{"compound": "GaSiO2", "space_group": "R-3m", "method": "ML-DFT-r2SCAN", "plasma frequency ωp [eV]": 5.9}